Approximate values: calculated results with some random noise added.

Evaluating the dopant segregation energy (interface minus Ge bulk) for F as an interstitial at the interface of GaAs on Ge(110) (1.46×10¹⁴ per cm²) with approximate DFT (r2SCAN) gives -0.38 eV.
When Mg in place of Ge or Si at the interface of Ge on Si(111) (1.95×10¹⁴ per cm²) is treated with approximate hybrid DFT (HSE06), the dopant segregation energy (interface minus Ge bulk) is 0.1 eV.
With the approximate DFT (r2SCAN) functional, the E(solute at interface) − E(solute in bulk Si0.75Ge0.25) for As in place of Ge or Si at the interface of Si0.75Ge0.25 on Si(110) (1.19×10¹⁴ per cm²) (remark: the alloy is an ordered stand-in) works out to about 0.06 eV.
Property: dopant segregation energy (interface minus Ge bulk); system: the GaAs/Ge(001) interface containing Cl interstitials (1.55 × 10¹⁴ atoms per square centimeter) (remark: another sort of site lies lower); approximate hybrid DFT (HSE06) value: about -0.2 eV.
We consider Be in place of Ge or Si at the interface of Ge on Si(110) (1.59×10¹⁴ per cm²), for which the approximate DFT (r2SCAN) dopant segregation energy (interface minus Ge bulk) is 0.10 eV.
The approximate DFT (r2SCAN) value of the E(solute at interface) − E(solute in bulk In0.5Al0.5P) for Si in place of Al, Ga or In at the interface of In0.5Al0.5P on In0.5Ga0.5P(001) (1.55×10¹⁴ per cm²) is -0.20 eV.
Note that the approximate hybrid DFT (HSE06) E(solute at interface) − E(solute in bulk GaN) for interfacial Fe occupying Ga or In lattice sites in the In0.25Ga0.75N/GaN(0001) heterostructure (2.85 × 10¹⁴ atoms per square centimeter) (remark: a nearly equal site gives another shift) is about -0.02 eV.
Here the E(solute at interface) − E(solute in bulk In0.5Al0.5As) for interfacial S occupying As or P lattice sites in the In0.5Al0.5As/InP(001) heterostructure (0.72 × 10¹⁴ atoms per square centimeter) is given by approximate DFT (r2SCAN) as about -0.03 eV.
Using approximate DFT (r2SCAN), we find that the E(solute at interface) − E(solute in bulk Si0.75Ge0.25) for Na in an interfacial interstitial site of the Si-on-Si0.75Ge0.25(001) heterostructure (0.83 × 10¹⁴ atoms per square centimeter) (remark: the alloy is an ordered stand-in) is 0.0 eV.
Within the approximate hybrid DFT (HSE06) approximation, the dopant segregation energy (interface minus Si bulk) for Cl in an interfacial interstitial site of the Si-on-Si0.75Ge0.25(001) heterostructure (1.66 × 10¹⁴ atoms per square centimeter) (remark: the alloy is an ordered stand-in) takes the value about -0.03 eV.
Going by approximate DFT (r2SCAN), the E(solute at interface) − E(solute in bulk GaAs) for an interstitial copper atom at the interface of Al0.25Ga0.75As grown on (001)-oriented GaAs (1.56 × 10¹⁴ atoms per square centimeter) should be about -0.12 eV.
What does approximate DFT (r2SCAN) give for the E(solute at interface) − E(solute in bulk Al0.25Ga0.75As) of substitutional Te on the As site at the Al0.25Ga0.75As/GaAs(001) interface (0.78 × 10¹⁴ atoms per square centimeter)? about -0.01 eV.
The E(solute at interface) − E(solute in bulk GaN) obtained with approximate hybrid DFT (HSE06) for Bi in place of N at the interface of AlN on GaN(0001) (2.85×10¹⁴ per cm²) is about 0.04 eV.
Evaluating the dopant segregation energy (interface minus Si bulk) for the Si0.75Ge0.25/Si(110) interface containing H interstitials (1.19 × 10¹⁴ atoms per square centimeter) (remark: the alloy is an ordered stand-in) with approximate hybrid DFT (HSE06) gives 0.12 eV.
Question: For Br in an interfacial interstitial site of the Ge-on-Si0.25Ge0.75(001) heterostructure (1.59 × 10¹⁴ atoms per square centimeter) (remark: the alloy is an ordered stand-in), what is the E(solute at interface) − E(solute in bulk Si0.25Ge0.75) in approximate DFT (r2SCAN)? Answer: -0.13 eV.
Next is Zn_Si at the GaP/Si(001) heterointerface (1.69 × 10¹⁴ atoms per square centimeter), where approximate hybrid DFT (HSE06) puts the dopant segregation energy (interface minus Si bulk) at about -0.92 eV.
The E(solute at interface) − E(solute in bulk In0.5Ga0.5P) for Sn in place of Al, Ga or In at the interface of In0.5Al0.5P on In0.5Ga0.5P(001) (1.55×10¹⁴ per cm²), according to approximate DFT (r2SCAN), is about 0.0 eV.
The approximate DFT (r2SCAN) data give the E(solute at interface) − E(solute in bulk Si0.75Ge0.25) for B in place of Ge or Si at the interface of Si on Si0.75Ge0.25(001) (1.66×10¹⁴ per cm²) (remark: the alloy is an ordered stand-in) as -0.11 eV.
